Machine-learning estimates, not calculations

Pm3̄m PrCd(110) on a Pna2₁ ZnGeN₂(100) substrate was studied in ML-r2SCAN+rVV10 (remark: this method failed a lab check: work of separation), where its work of separation (WoS) equals 2.57 J m⁻².
Fm3̄m Au(100) on a P6̄2m CaAgP(101̄0) substrate was studied in ML-r2SCAN+rVV10 (remark: this method failed a lab check: work of separation), where its work of separation (WoS) equals 2.14 J m⁻².
P6̄m2 ZrTe(112̄0) on an Im3̄m Fe(110) substrate was studied in ML-r2SCAN+rVV10, where its work of separation (WoS) equals 2.53 J m⁻².
Within ML-r2SCAN+rVV10, Pm3̄m Cu₃Au(111) on a Pm3̄m TlCl(110) substrate (remark: this method failed a lab check: work of separation) is found to have a work of separation (WoS) of 0.8 J m⁻².
P6̄2m TaN(101̄1) on a Cmce Bi₂TeO₆(010) substrate was studied in ML-r2SCAN+rVV10 (remark: this method failed a lab check: work of separation), where its work of separation (WoS) equals 3.75 J m⁻².
Within ML-r2SCAN+rVV10, Fm3̄m Li₃Sb(110) on a R3̄m CuInO₂(011̄2) substrate is found to have a work of separation (WoS) of 1.02 J m⁻².
Pm3̄m CsPbCl₃(100) on an I4/mmm SrO₂(001) substrate was studied in ML-r2SCAN+rVV10, where its work of separation (WoS) equals 0.38 J m⁻².
Within ML-r2SCAN+rVV10, Pm-3n V3Sn(110) on Pnma Ca2SiO4(100) (remark: this method failed a lab check: work of separation) is found to have a work of separation (WoS) of 1.91 J m⁻².
R3̄m KYS₂(0001) on a R3̄m NaYS₂(0001) substrate was studied in ML-r2SCAN+rVV10, where its work of separation (WoS) equals 1.39 J m⁻².
Within ML-r2SCAN+rVV10, Im-3m Fe(100) on Pnma SrZnO2(001) (remark: this method failed a lab check: work of separation) is found to have a work of separation (WoS) of 1.93 J m⁻².
Pm3̄m AuZn(111) on a Pm3̄m YAg(111) substrate was studied in ML-r2SCAN+rVV10, where its work of separation (WoS) equals 3.31 J m⁻².
I4₁md NbAs(103) on a Fm3̄m BaSe(100) substrate was studied in ML-r2SCAN+rVV10 (remark: this method failed a lab check: work of separation), where its work of separation (WoS) equals 0.57 J m⁻².
R3̄ BiI₃(0001) on a C2/c YNbO₄(221̄) substrate was studied in ML-r2SCAN+rVV10, where its work of separation (WoS) equals 0.32 J m⁻².
Within ML-r2SCAN+rVV10, I4/mcm Ta2Si(211) on Cmc21 Ge2ON2(100) (remark: this method failed a lab check: work of separation) is found to have a work of separation (WoS) of 3.25 J m⁻².
Within ML-r2SCAN+rVV10, R-3m NaLuS2(0001) on Pmn21 Ag3PSe4(010) is found to have a work of separation (WoS) of 0.4 J m⁻².
Within ML-r2SCAN+rVV10, Pnma Ir₂Si(010) on a Pm3̄m LaCd(110) substrate is found to have a work of separation (WoS) of 3.59 J m⁻².
Within ML-r2SCAN+rVV10, I4/mmm VNi₃(001) on an I4/mcm Ta₅Si₃(110) substrate is found to have a work of separation (WoS) of 5.08 J m⁻².
Within ML-r2SCAN+rVV10, Fd3̄m YIr₂(111) on a Pm3̄m MgAu(111) substrate is found to have a work of separation (WoS) of 3.06 J m⁻².
Within ML-r2SCAN+rVV10, R3̄c LaCuO₃(011̄2) on a Cmcm LaRh(010) substrate is found to have a work of separation (WoS) of 4.98 J m⁻².
Within ML-r2SCAN+rVV10, the Bi(0001)/IrO₂(101) interface (remark: this method has passed no lab check, and failed one on pairs that react) is found to have an interfacial cleavage energy of 1.08 J m⁻².
Within ML-r2SCAN+rVV10, I4/mcm Zr₂Ni(101) on a P4/mbm Nb₃B₂(100) substrate is found to have a work of separation (WoS) of 4.43 J m⁻².
Zn(0001) on SnO2-ended BaSnO3(001) (cubic perovskite structure) was studied in ML-r2SCAN+rVV10 (remark: this method failed a lab check: a work of adhesion's change between two substrates), where its interfacial cleavage energy equals 1.12 J m⁻².
Within ML-r2SCAN+rVV10, Fm3̄m Au(100) on a R3̄m PtCoO₂(011̄2) substrate is found to have a work of separation (WoS) of 1.77 J m⁻².
Within ML-r2SCAN+rVV10, Hf(0001) on BeAl2O4(101) (olivine structure) (remark: this method failed a lab check: a work of adhesion's change between two substrates) is found to have an interfacial cleavage energy of 2.28 J m⁻².
Within ML-r2SCAN+rVV10, P3̄1m Ta₂N(112̄1̄) on a F4̄3m InAs(110) substrate (remark: this method failed a lab check: work of separation) is found to have a work of separation (WoS) of 2.2 J m⁻².
P3₁21 IrGe₄(101̄1) on a C2/m Ni₃Sn₄(001) substrate was studied in ML-r2SCAN+rVV10, where its work of separation (WoS) equals 1.66 J m⁻².
Within ML-r2SCAN+rVV10, Pm3̄m SrHg(100) on a Pm3̄m NiAl(110) substrate is found to have a work of separation (WoS) of 1.9 J m⁻².
Within ML-r2SCAN+rVV10, AgMg(110) on Hf-ended SrHfO3(010) (orthorhombic perovskite structure) (remark: this method failed a lab check: a work of adhesion's change between two substrates) is found to have an interfacial cleavage energy of 1.07 J m⁻².
Within ML-r2SCAN+rVV10, Fd3̄m Si(100) on a Pna2₁ CdP₂(100) substrate is found to have a work of separation (WoS) of 1.68 J m⁻².
I4/mcm TiSb₂(110) on a Pm3̄m ScPt₃(111) substrate was studied in ML-r2SCAN+rVV10, where its work of separation (WoS) equals 3.09 J m⁻².
Im3̄m Nb(100) on a Fm3̄m Fe₃Al(110) substrate was studied in ML-r2SCAN+rVV10, where its work of separation (WoS) equals 3.95 J m⁻².
Within ML-r2SCAN+rVV10, C2/m MgMoO4(110) on I4/mcm KInTe2(110) is found to have a work of separation (WoS) of 0.41 J m⁻².